Estimated by a model fitted to DFT

According to surrogate r²SCAN+rVV10, a film of Na (110) on TaN-terminated Ta2N (11−21) (remark: this method has passed no lab check, and failed one on pairs that react) has a work of separation of 1.2 J/m².
According to surrogate r²SCAN+rVV10, Fm-3m Ag (110)/I41/a BaWO4 (112) (remark: this method failed a lab check: work of separation) has a work of separation of 0.59 J/m².
According to surrogate r²SCAN+rVV10, a film of Pb (001) on ZnO (10−10) (remark: this method failed a lab check: a work of adhesion's change between two substrates) has a work of separation of 0.74 J/m².
According to surrogate r²SCAN+rVV10, P63/mmc MoSe2(0001) on Fm-3m GeTe(100) has a work of separation of 0.34 J/m².
According to surrogate r²SCAN+rVV10, Fm-3m NiSi2 (111)/Pmmn Cu3Al (001) has a work of separation of 2.49 J/m².
According to surrogate r²SCAN+rVV10, Fd-3m LaPt2 (100)/P42/n Zr3Si (100) has a work of separation of 3.44 J/m².
At the surrogate r²SCAN+rVV10 level, Pm-3m TmTl (100)/P-421c Pd4S (110) shows a work of separation of 4.31 J/m².
According to surrogate r²SCAN+rVV10, Pm-3n V3Si(110) on P213 RuSi(110) (remark: this method failed a lab check: work of separation) has a work of separation of 5.47 J/m².
At the surrogate r²SCAN+rVV10 level, Pm-3m LaCd(100) on Pm-3m Fe4N(111) shows a work of separation of 3 J/m².
At the surrogate r²SCAN+rVV10 level, Pm-3m Na3OCl (110)/Fm-3m Li2Te (110) shows a work of separation of 0.77 J/m².
According to surrogate r²SCAN+rVV10, I4/mmm Y2BiO2 (101)/I4/mcm Ir3Si (001) has a work of separation of 2.29 J/m².
At the surrogate r²SCAN+rVV10 level, P-3m1 Ag2F (01-11)/C2/c Ta6S (001) shows a work of separation of 3.4 J/m².
At the surrogate r²SCAN+rVV10 level, P6322 Ni3N (0001)/P63/mmc SrAgP (10-10) (remark: this method failed a lab check: work of separation) shows a work of separation of 2.01 J/m².
At the surrogate r²SCAN+rVV10 level, P63/mcm Y5Ge3(0001) on P63/mmc Be(0001) shows a work of separation of 2.15 J/m².
At the surrogate r²SCAN+rVV10 level, Fddd TiSi2(010) on Fm-3m CaO(100) (remark: this method failed a lab check: work of separation) shows a work of separation of 0.9 J/m².
According to surrogate r²SCAN+rVV10, a film of Hf (0001) on TiAl-terminated Ti3AlN (001) (remark: this method has passed no lab check, and failed one on pairs that react) has a work of separation of 3.55 J/m².
According to surrogate r²SCAN+rVV10, I4/mcm CuAl2(101) on Pnma TiB(001) has a work of separation of 3.67 J/m².
According to surrogate r²SCAN+rVV10, P4/mbm Mo3B2 (110)/Fd-3m Ti2C (110) has a work of separation of 6.32 J/m².
At the surrogate r²SCAN+rVV10 level, I4/m Ti5Se4 (110)/Pnma Cr3C2 (001) shows a work of separation of 2.28 J/m².
At the surrogate r²SCAN+rVV10 level, P6/mmm TaB2 (10-12)/Fm-3m SnTe (110) (remark: this method failed a lab check: work of separation) shows a work of separation of 1.72 J/m².
According to surrogate r²SCAN+rVV10, Cmcm TiSi2 (021)/P63/mmc Lu (0001) has a work of separation of 3.29 J/m².
At the surrogate r²SCAN+rVV10 level, I4122 CdAs2 (100)/Pnma SnSe (100) shows a work of separation of 0.59 J/m².
According to surrogate r²SCAN+rVV10, Ce(111) on B-ended TiB2(0001) (aluminium diboride structure) (remark: this method has passed no lab check, and failed one on pairs that react) has a work of separation of 4.98 J/m².
At the surrogate r²SCAN+rVV10 level, P4/nmm InBi (102)/Pmmn Cu3Al (100) shows a work of separation of 1.16 J/m².